Output of a DFT surrogate for materials that may not exist (not first-principles results)

When CuSe2 on Ga2AsSb (001) is calculated with ML-r2SCAN with HSE06 band edges (remark: this method failed a lab check), the electron barrier is 0.20 eV.

We ran an ML model of a dielectric-dependent hybrid + SOC on the Pb0.5Sr0.5SnO3–K0.5Na0.5Ta0.75Nb0.25O3 heterointerface on a (001) Ca0.5Pb0.5HfO3 substrate (remark: this method failed a lab check) and found that its electron barrier from the first layer into the second is -0.31 eV.

We ran ML-HSE06 hybrid DFT on Cs3Ca3Co4Pd2F27 (Imma) and found that its predicted band gap is 2.43 eV.

When IrSTe (Pbca, No. 61) is calculated with ML-r2SCAN+rVV10, the bulk modulus is 136 GPa.

When the β-Ga1.25Al0.75O3–β-AlGaO3 heterointerface on a (001) β-Ga2O3 substrate is calculated with an ML model of a dielectric-dependent hybrid + SOC (remark: this method failed a lab check), the hole barrier from the first layer into the second is 0.06 eV.

When GaAlSb2 (I-42d) is calculated with ML-r2SCAN+rVV10, the static permittivity is 13.4.

When As2CoO7Sr (P21/c, No. 14) is calculated with ML-r2SCAN+U (remark: without LO-TO splitting), the top optical phonon is 923 cm-1.

We ran ML-r2SCAN+rVV10 on melt-quenched amorphous Si–As–Te–S (14 at.% Si, 4 at.% As, 60 at.% Te and 22 at.% S) (remark: a learned potential made the glass) and found that its density is 4.50 g/cm³.

We ran ML-r2SCAN+rVV10 on melt-quenched amorphous Si:H (46 at.% H, density 1.790 g/cm³) (remark: a learned potential made the glass) and found that its Young's modulus is 48.0 GPa.

We ran ML-r2SCAN+rVV10 on AgBr10HgK2Pa (P1, No. 1) and found that its predicted band gap is 1.56 eV.

We ran ML-r2SCAN+rVV10 on the (10-14) facet of FePtTe4 (R3m, No. 160) and found that its work function is 4.85 eV.

When AsPd10Sb2W (P4/mmm, No. 123) is calculated with ML-PBEsol + SOC, the phonon-limited resistivity at 300 K is 49 μΩ cm.